# Neural-network predictions for materials that may not exist (not calculations)

We ran ML-r²SCAN+rVV10 on B14H10P2NiO4S4 (space group P-1, No. 2) and found that its universal anisotropy factor AU is 4.2.
We ran ML-r²SCAN+rVV10 on Na6Si3Sb2Te9 (space group R3m) and found that its universal anisotropy factor AU is 0.41.